Machine-learning estimates, not calculations

Task: estimate the surrogate r²SCAN+rVV10 result for a GeTe(111) (Fm3̄m)/MoS₂(0001) (P6₃/mmc) stack.
Answer: work of separation 0.32 J/m²

Q: What does surrogate r²SCAN+rVV10 give for a NdS(100) (Fm3̄m)/TiO(201̄) (C2/m) stack?
A: The work of separation is 1.62 J/m².